ML-r2SCAN+rVV10 gives Pm-3m RbHgF3(100) on Cmcm TiSi2(010) (remark: this method failed a lab check) a separation work of 3.44 J/m^2.
ML-r2SCAN+rVV10 gives a CuAl(11-2)/cubic ZrO2(110) stack, fit 2 (remark: this method failed a lab check) a separation work of 1.71 J/m^2.
ML-r2SCAN+rVV10 predicts that a ScSb(100)/triclinic HfZrO4(001) [baddeleyite (001)] stack, fit 2 (remark: this method failed a lab check) has a separation work of 1.23 J/m^2.
ML-r2SCAN+rVV10 predicts that a fcc Co(110)/SnO2(110) stack (remark: this method failed a lab check) has a separation work of 2.01 J/m^2.
ML-r2SCAN+rVV10 gives a Ga3PO7(11-20)/SnTe(100) stack (remark: this method failed a lab check) a separation work of 1.21 J/m^2.
ML-r2SCAN+rVV10 gives Pm-3m FeRh(100) on P63mc InN(11-20) (remark: this method failed a lab check) a separation work of 2.88 J/m^2.
ML-r2SCAN+rVV10 predicts that a Ba2HfS4(001)/Cu2CdSnTe4(001) stack (remark: this method failed a lab check) has a separation work of 0.53 J/m^2.
ML-r2SCAN+rVV10 gives a BaAgSb(0001)/Cs2ZrCl6(111) stack (remark: this method failed a lab check) a separation work of 0.47 J/m^2.
ML-r2SCAN+rVV10 predicts that P4/nmm PrSF(001) on Pnma Sb2S3(100) (remark: this method failed a lab check) has a separation work of 0.31 J/m^2.
ML-r2SCAN+rVV10 predicts that a Sn(110)/TiC(100) stack (remark: this method failed a lab check) has a separation work of 1.41 J/m^2.
ML-r2SCAN+rVV10 predicts that a rhombohedral Al2O3(0001)/Bi2Te3(0001) stack (remark: this method failed a lab check) has a separation work of 0.38 J/m^2.
ML-r2SCAN+rVV10 gives a NaCl(110)/Ba5Nb4O15(0001) stack (remark: this method failed a lab check) a separation work of 0.57 J/m^2.
ML-r2SCAN+rVV10 predicts that P-6m2 ZrTe(11-20) on P42/mnm TiO2(100) (remark: this method failed a lab check) has a separation work of 1.41 J/m^2.
ML-r2SCAN+rVV10 predicts that a Mg3Sb2(0001)/MgTe(10-10) stack (remark: this method failed a lab check) has a separation work of 0.65 J/m^2.
ML-r2SCAN+rVV10 gives a Na(111)/InGaN2(100) [wurtzite (11-20)] stack (remark: this method failed a lab check) a separation work of 1.24 J/m^2.
ML-r2SCAN+rVV10 predicts that a Ti(0001)/BaCu4S3(011) stack (remark: this method failed a lab check) has a separation work of 3.15 J/m^2.
ML-r2SCAN+rVV10 gives a KLuS2(10-14)/BaPd(010) stack (remark: this method failed a lab check) a separation work of 0.72 J/m^2.
ML-r2SCAN+rVV10 gives a CuCrO2(1-102)/AlGaN2(100) [wurtzite (11-20)] stack (remark: this method failed a lab check) a separation work of 2.32 J/m^2.
ML-r2SCAN+rVV10 predicts that a ZrTe2(0001)/Bi12SiO20(100) stack, fit 2 (remark: this method failed a lab check) has a separation work of 0.27 J/m^2.
ML-r2SCAN+rVV10 gives R-3m BaTiF6(11-20) on P63/mmc PdS(0001) (remark: this method failed a lab check) a separation work of 0.36 J/m^2.
ML-r2SCAN+rVV10 predicts that a Ba2TiSi2O8(100)/TaON(111) stack (remark: this method failed a lab check) has a separation work of 1.30 J/m^2.
ML-r2SCAN+rVV10 gives a MoN(10-10)/MoB2(10-11) stack, fit 2 (remark: this method failed a lab check) a separation work of 3.90 J/m^2.
ML-r2SCAN+rVV10 gives a Mo(100)/Mo3Te4(10-11) stack (remark: this method failed a lab check) a separation work of 2.50 J/m^2.
ML-r2SCAN+rVV10 predicts that a Ge(100)/PbI2(0001) [4H polytype] stack (remark: this method failed a lab check) has a separation work of 0.31 J/m^2.
ML-r2SCAN+rVV10 gives a BaTiF6(10-10)/SnO2(100) stack (remark: this method failed a lab check) a separation work of 0.65 J/m^2.
ML-r2SCAN+rVV10 gives Cmc21 Zn2PN3(100) on Cmcm Nb2B3(010) (remark: this method failed a lab check) a separation work of 3.28 J/m^2.
ML-r2SCAN+rVV10 predicts that I4/mcm Co2B(101) on Fm-3m NaCl(100), fit 2 (remark: this method failed a lab check) has a separation work of 0.57 J/m^2.
ML-r2SCAN+rVV10 predicts that a BP(110)/Li3Sb(110) stack (remark: this method failed a lab check) has a separation work of 1.26 J/m^2.
ML-r2SCAN+rVV10 gives Ia-3 Gd2O3(110) on Pn-3m Cu2O(111) (remark: this method failed a lab check) a separation work of 1.53 J/m^2.
ML-r2SCAN+rVV10 gives P-3m1 BaMg2Sb2(0001) on P-3m1 Ta2C(10-10) (remark: this method failed a lab check) a separation work of 2.64 J/m^2.
ML-r2SCAN+rVV10 predicts that a CaS(100)/TaTe4(100) stack, fit 2 (remark: this method failed a lab check) has a separation work of 0.30 J/m^2.
ML-r2SCAN+rVV10 predicts that a ZrN(100)/InGaO3(11-20) stack (remark: this method failed a lab check) has a separation work of 2.40 J/m^2.